A fitted model's guesses for known or invented materials

Crystal & Symmetry & System & Functional & Remark & Result \\
\hline
BiAgCa2S4 & Fmm2 & As at the S position & ML-r2SCAN with HSE06 band edges & further charges may be stable & charge-state transition level (+/0) referenced to the VBM 0.05 eV \\
junction between Zn0.4375Mg0.5625S0.6875Te0.3125 and Cd0.5625Mg0.4375S grown on AlAs0.5625P0.4375(001) & - & - & ML-HSE06+SOC & this method failed a lab check & Ev(first layer) - Ev(second layer) 1.20 eV \\
fcc Pd(100)/wurtz-stannite AgCd2GaS4(100) interface & - & - & ML-r2SCAN+rVV10 with HSE06 band edges & this method failed a lab check & φBn 0.69 eV \\
ZrScTi3P9Ru8 & Fm-3m & neutral Zr monovacancy, Zr-rich & ML-DFT (r2SCAN) & - & formation energy E_f 2.87 eV \\
Ga2Cu2MgSc & P-3m1 & - & ML-DFT (r2SCAN) & - & ħω_p 5.61 eV \\
ZrMg2O4 & Pbam & - & ML-DFT (r2SCAN) & - & mh* 2.20 mₑ \\
a-SiO2/a-HfO2 (oxide layer: 75% Tl + 25% Hg) & - & - & ML-DFT (r2SCAN) & a learned potential made the glass; this method failed a lab check; the HfO2 is largely crystalline & threshold voltage shift ΔVth -1.072 V \\
IrRu2Hf3 & P4/mmm & - & ML-DFT (r2SCAN) & - & ħω_p 4.39 eV \\
a-Ge14Se35Si10Te41 & - & - & ML-r2SCAN with HSE06's shift & a learned potential made the glass; this method failed a lab check & predicted Tauc optical gap 0.94 eV \\
CaIrSn5 & P4/mmm & - & ML-DFT (r2SCAN) & - & ħω_p 3.99 eV \\
RbLiN2O6 & P-4m2 & - & ML-DFT (r2SCAN) & - & optical dielectric constant 2.16 \\
ordered CaTe0.8Se0.2 & Immm & - & ML-DFT (r2SCAN) & - & direction-averaged phonon thermal conductivity of the isotopically pure crystal at 300 K from the Boltzmann transport equation with r2SCAN 6.5 W/m·K \\
a-Hf24Sb25Se51 & - & - & ML-DFT (r2SCAN) & a learned potential made the glass & εs 23.6 \\
ordered ZnTe0.5Se0.5 & I-42d & Li at the Zn position & ML-r2SCAN+rVV10 with HSE06 band edges & further charges may be stable & charge-state transition level (0/-) referenced to the VBM 0.07 eV \\
Rb2O2 & Immm & - & ML-hybrid DFT (HSE06) & - & optical dielectric constant 2.45 \\
Ba3Ru8P14 & P21/c & - & ML-DFT (r2SCAN) & - & conduction-band effective mass 1.62 mₑ \\